Estimated by a model fitted to DFT

[ML-predicted HSE06] bixbyite In2O3 [Ia-3], Mg substituting for In and the Fe-on-In substitution on neighbouring sites (remark: shallow levels aren't counted): transition level above valence band (0/-1) = 1.18 eV
[ML-estimated HSE06] C [Fd-3m], interstitial Mn next to interstitial vanadium (V, which isn't a vacancy) (remark: shallow levels aren't counted): (4+/2+) thermodynamic transition level above the valence band edge = 0.5 eV
[ML-predicted hybrid DFT (HSE06)] AlN, complex of a Ca dopant on an Al site and a vanadium interstitial (remark: shallow levels aren't counted): (0/1+) CTL above the VBM = 3.32 eV
[ML-predicted HSE06] Hf0.5Zr0.5O2 in hafnia's polar orthorhombic form, with Hf and Zr in alternate (001) planes, Al_Zr-Li_Hf pair (remark: shallow levels aren't counted): E(-1/-2) − E_VBM = 1.47 eV
[ML-HSE06] cubic Y2O3 [Ia-3], 1NN complex of substitutional Se on the O site with N on the O sublattice (remark: shallow levels aren't counted): transition level above valence band (+2/+1) = 1.88 eV
[ML-predicted HSE06] beta-Si3N4, first-neighbour pair formed by a single Li interstitial and Mg substituting for Si (remark: shallow levels aren't counted): 0/-1 thermodynamic level (from VBM) = 0.77 eV
[ML-estimated HSE06] silicon, As occupying one Si site and one Co atom in an interstitial position side by side (remark: shallow levels aren't counted): transition level for +2/+1 relative to the VBM = 0.66 eV
[ML-estimated HSE06] theta-Al2O3, Ga on Al's site next to Ta on Al's site (remark: shallow levels aren't counted): location of ε(-1/-2) above the valence band edge = 6.4 eV